Note: every value here is a machine-learned estimate of the named method's result; none was calculated or measured. Some random noise has been added.

The E<sub>bind</sub> (positive means attraction) for neutral defects that ML-predicted HSE06 hybrid DFT assigns to a Br-on-Ge substitution next to H in an interstitial position in zinc-blende SiGe (F-43m, No. 216, ordered alloy phase) is 2.1 eV.
This section concerns B on Ge's site next to interstitial Ta in zinc-blende SiGe (F-43m, an ordered alloy), whose pair binding energy (neutral pair from neutral constituents, isolated defects minus complex) in ML-predicted HSE06 hybrid DFT is 1.32 eV.
For the pairing energy (neutral pair from neutral constituents, positive = bound) for the V_N–F_i center in sinoite (disilicon dinitride oxide), the ML-predicted HSE06 hybrid DFT value is 5.22 eV.
Within the ML-predicted HSE06 hybrid DFT approximation, the complex binding energy (neutral pair from neutral constituents, positive = bound) for interstitial Cl next to interstitial Sc in Si2N2O (Cmc21) takes the value 5.11 eV.
Next is the AgMg(110)/bixbyite-structured In2O3(110) interface after the addition of Cl at a coverage of 0.17 ML (remark: this method failed a lab check: a work of adhesion's change between two substrates), where ML-predicted r²SCAN+rVV10 puts the work of separation at 1.41 J/m^2.
Note that the ML-predicted HSE06 hybrid DFT full dissociation energy (cost of separating the cluster into a vacancy and individual dopants, all neutral) for a vacant site bordered by two Mg in substitutional positions in diamond cubic Si (#227) is 4.31 eV.
Checked the ML-predicted r2SCAN meta-GGA segregation energy (minimum dopant energy over interface sites minus its energy within the semiconductor) for an extra Ru atom between lattice sites at the interface that Si(111) forms with Pd5In3 (relaxed from COD 1539292) (remark: an idealized interface) and got about -2.0 eV.
For the segregation energy (final minus initial energy as the dopant leaves the semiconductor interior for the best interface site) of the Cu interstitial at the junction of Pt3In and Si(110) (remark: an idealized interface), ML-predicted r2SCAN meta-GGA yields -1.40 eV.
Evaluating the relaxed work of adhesion for Fe(110) on Pt-terminated PtCoO2(0001) with 4.4e14 atoms/cm² of F where the two meet (remark: this method has passed no lab check, and failed one on pairs that react) with ML-predicted r²SCAN+rVV10 gives 3.5 J/m^2.
The ML-predicted r²SCAN+rVV10 relaxed separation energy per unit area for the Au(111)/BeO(11-20) interface with an amount of Zr equivalent to 0.80 ML (remark: this method failed a lab check: a work of adhesion's change between two substrates) is 2.2 J/m^2.
In the case of N on O's site next to vanadium on Zr's site in monoclinic ZrO2 (P21/c), the binding energy of the complex for neutral pair from neutral constituents (positive = bound) from ML-predicted HSE06 hybrid DFT is about 3.31 eV.
At the ML-predicted r²SCAN+rVV10 level, the relaxed film-substrate work of separation for the Pd(111)/polar orthorhombic hafnia-structured HfO2(210) boundary decorated with 2.6e14 atoms/cm² of Cr (remark: this method failed a lab check: a work of adhesion's change between two substrates) is 1.46 J/m^2.
Next is Se substituting for Si where Ca (fcc) meets SiGe(100) (remark: an idealized interface), where ML-predicted r2SCAN meta-GGA puts the best-site segregation energy at -2.9 eV.
This section concerns an interstitial Zr atom complexed with an interstitial Au atom in hafnon (HfSiO4), whose binding energy (neutral pair from neutral constituents, positive means attraction) in ML-predicted HSE06 hybrid DFT is 3.17 eV.
Note on an interstitial vanadium atom located at the SiGe(110)/Zr2Si (relaxed from COD 2310931) boundary (remark: an idealized interface): dopant segregation energy (best interface site relative to the semiconductor interior, negative if the interface is preferred) with ML-predicted r2SCAN meta-GGA is -2.71 eV.
